Estimated by a model fitted to DFT

compound & system & theory & remark & -1/-3 transition level relative to the CBM (downward) [eV] \\
\hline
monoclinic HfO2 & nearest-neighbour pair of As occupying one O site and interstitial Fe & ML-HSE06 & shallow levels aren't counted & 0.12 \\